Q: What does ML-r2SCAN meta-GGA give for MgCo3O4 in P-43m (for T = 300 K)?
A: The isotopically pure κph is 39 W/mK.

Task: estimate the ML-r²SCAN with HSE06 band edges result for a Ce-on-Zn substitution in Zn2SeS in R3m (under the most favorable growth conditions for the defect) (remark: further charges may be stable).
Answer: formation energy with the Fermi level at midgap 1.58 eV

Q: What does ML-DD-RSH-CAM give for an O vacancy in zinc metaarsenite in P21/c (remark: further charges may be stable)?
A: The transition level ε(+1/0) measured from the VBM is 2.91 eV.

Task: estimate the ML-r2SCAN meta-GGA result for Ba3Sr9Ge6Mo2Pd in Cm.
Answer: predicted electronic band gap 0.00 eV